Learned estimates of DFT results for known or invented materials (not simulated directly)

With ML-r2SCAN, we obtain for vanadium in titanium at 450 K a ΔG_seg (bulk → GB) of -0.2 eV. Calculations on hafnium in ruthenium at 650 K with ML-r2SCAN yield a ΔG_seg (bulk → GB) of -0.5 eV.